Properties predicted by machine learning for known or invented materials

Q: What does ML-HSE06 + spin-orbit coupling give for the Ga0.25Al0.75N/Al0.9375In0.0625N heterojunction, pseudomorphic on GaN(10−10) (remark: this method failed a lab check)?
A: The conduction band offset Ec(In0.0625Al0.9375N) − Ec(Al0.75Ga0.25N) is 0.03 eV.

Q: What does ML-r²SCAN+U give for Mg3Cr2O7 (P-1)?
A: The me* is 6.6 m_0.

Task: estimate the ML-HSE06 result for amorphous GeS (atomic ratio Ge:S = 51:49) (remark: a learned potential made the glass).
Answer: predicted band gap Eg excluding band-tail states 2.05 eV

Q: What does ML-r2SCAN give for Sc6PdSn5 (Cmmm)?
A: The rigidity modulus is 29.2 GPa.

Q: What does ML-r²SCAN+rVV10 give for amorphous Nb36Te35Hf29 oxide (remark: a learned potential made the glass)?
A: The modulus of elasticity is 73 GPa.

Task: estimate the ML-HSE06 result for a nitrogen atom occupying an oxygen lattice site in Sr6CaHf(BO3)6 (R-3) (remark: further charges may be stable).
Answer: (1+/0) donor level above the valence band 0.74 eV

Task: estimate the ML-r²SCAN with HSE06 band edges result for an yttrium-on-copper antisite defect in Y3CuGeSe7 (P6_3) (Δμ at the growth limit of lowest defect ΔHf) (remark: further charges may be stable).
Answer: formation energy ΔEf with the Fermi level at the center of the bandgap 2.19 eV

Task: estimate the ML-r²SCAN with HSE06's shift result for amorphous Si–B–O–N (27.1 at.% Si, 12.2 at.% B, 37 at.% O and 23.7 at.% N) (remark: a learned potential made the glass; this method failed a lab check).
Answer: predicted optical band gap Eg from the Tauc plot 5.29 eV